Neural-network predictions for known or invented materials

magnesium iron titanium nitride Mg2FeTi3N6 (C2/m) / ML-DFT (r2SCAN) / G 166 GPa
samarium rhenium oxide Sm2Re2O7 (Fd-3m) / ML-DFT (r2SCAN) / G 96 GPa
Bi4O3 (R-3m) / ML-r2SCAN+rVV10 / G 22 GPa
Sc2SiSn3O11 (I41/amd) / ML-DFT (r2SCAN) / G 75 GPa
erbium iridium germanide ErIr3Ge7 (R-3c) / ML-DFT (r2SCAN) / G 93 GPa
LiNaKPS4 (I-4) / ML-DFT (r2SCAN) / G 11 GPa
scandium tungsten oxide Sc2WO5 (Cmc21) / ML-DFT (r2SCAN) / G 77 GPa
Nb48Zn8SnRu7 (C2/m) / ML-DFT (r2SCAN) / G 61 GPa
Ca24Mn3CoPt4 intermetallic (C2/m) / ML-DFT (r2SCAN) / G 13 GPa
CaSnC2O6 (P21/c) / ML-r2SCAN+rVV10 / G 24 GPa
Nb3V9Sn6S14 (P-6m2) / ML-DFT (r2SCAN) / G 46 GPa
Ba2Mg2Sb3 (C2/m) / ML-DFT (r2SCAN) / G 23 GPa
Cs2Sb2As4Te (P-1) / ML-r2SCAN+rVV10 / G 7 GPa
Ag3Sc2YCa3Se9 (C2/m) / ML-DFT (r2SCAN) / G 26 GPa
MnHg2W12Se24 (I41/amd) / ML-DFT (r2SCAN) / G 29 GPa
In2Ga7Sn intermetallic (Cmmm) / ML-DFT (r2SCAN) / G 11 GPa
AlHfPt2 (P4/mmm) / ML-DFT (PBEsol) / G 67 GPa
Cu8Ag6Sn3Au16 intermetallic (R-3m) / ML-DFT (r2SCAN) / G 24 GPa
In5Tl2Al3Rb2Te4Se8 (P4/nbm) / ML-r2SCAN+rVV10 / G 14 GPa
NbAgTeO6 (P-31c) / ML-DFT (r2SCAN) / G 22 GPa
TlSn5Ge4Te3 (P-3m1) / ML-DFT (r2SCAN) / G 17 GPa
cesium silver vanadium selenide Cs2AgVSe4 (Fddd) / ML-r2SCAN+rVV10 / G 7 GPa
Cs2Y2BeC11 (I4/mmm) / ML-r2SCAN+rVV10 / G 43 GPa
PdZn13 (C2/m) / ML-DFT (r2SCAN) / G 44 GPa